Output of a DFT surrogate for possibly hypothetical materials (not first-principles results).

When the (201̄) facet of Al₃B₂ (space group C2/m, #12) is calculated with ML-r2SCAN meta-GGA, the surface energy per unit area is 1.30 J m⁻².

When STe (space group R3m, #160) is calculated with ML-HSE06 hybrid DFT, the estimated energy gap is 0.93 eV.

When amorphous Te57Si34Ga9 oxide is calculated with ML-r2SCAN+rVV10 (remark: a learned potential made the glass), the Young's modulus of elasticity is 51.5 GPa.

We ran ML-r2SCAN meta-GGA on a-Ta₂O₅-ZrO₂-Nb₂O₅ (44.1 mol% Ta₂O₅ and 2.9 mol% Nb₂O₅, balance ZrO₂) (remark: a learned potential made the glass) and found that its zero-frequency dielectric constant is 20.4.

When Fe incorporated on the Ag sublattice (Fe(Ag)) in AgAl₃As₂Se₂ (space group P4̄m2, #115) is calculated with ML-r2SCAN with HSE06 band edges (remark: further charges may be stable), the (+1/0) donor level above the valence band is 1.25 eV.

When In incorporated on the Be sublattice (In(Be)) in antifluorite beryllium carbide is calculated with ML-r2SCAN with HSE06 band edges (remark: further charges may be stable), the (+1/0) donor level above the valence band is 1.96 eV.

We ran ML-r2SCAN+U on K2AlGaO4 (space group F222) and found that its bulk modulus B is 70 GPa.

When CGaLa₄ (space group Cmc2₁, #36) is calculated with ML-r2SCAN meta-GGA, the estimated energy gap is 0.00 eV.

When Cl₈Hg₃Rb₂ (space group C2/m, #12) is calculated with ML-r2SCAN+rVV10, the effective mass (holes) is 5.6 m_0.

When FeLa₂Sb₆Ti (space group Pbcm, #57) is calculated with ML-r2SCAN+rVV10, the bulk modulus B is 71 GPa.

We ran ML-r2SCAN meta-GGA on a-In₂O₃-ZnO-WO₃ (39.9 mol% In₂O₃ and 8.4 mol% WO₃, balance ZnO) (remark: a learned potential made the glass) and found that its zero-frequency dielectric constant is 16.3.

We ran ML-DFT (PBEsol) on AgSi (space group P6₃/mmc, #194) and found that its bulk modulus B is 100 GPa.

We ran ML-r2SCAN+rVV10 on the interface between Cr(110) and Al₂SiO₅(001) (andalusite type) (remark: this method failed a lab check) and found that its work of separation W_sep is 1.46 J m⁻².

When Bi₃Se₄(0001) [R3̄m] on an YAlO₃(001) [Pnma] substrate, lattice match 2 is calculated with ML-r2SCAN+rVV10 with HSE06 band edges (remark: this method failed a lab check), the n-type Schottky barrier height is 4.42 eV.

When BePdSe2 (space group P42/mmc) is calculated with ML-r2SCAN meta-GGA, the isotopically pure average lattice thermal conductivity at 300 K (r2SCAN, BTE) is 33 W m⁻¹ K⁻¹.

We ran an ML model of the study of adsorption in HSE06 (starting from r2SCAN's structures) on the (100) facet of BiErO₃ (space group Pnma, #62) and found that its E_ads(O) from HSE06 is 2.42 eV.